* LiBaTaReO₆ in P4₂/mmc: ML-HSE magnetization 0.001 T
* Ba₃Co₃Cu₃PdPt₄Rh₃ in I4̄m2: ML-r²SCAN ε_2^inter(1 eV) 34.3
* CaY₄BiMo₆W₂ in Cm: ML-r²SCAN cohesive energy with SOC 4.98 eV/atom
* AgZn₄In in F4̄3m: ML-r²SCAN E 41.4 GPa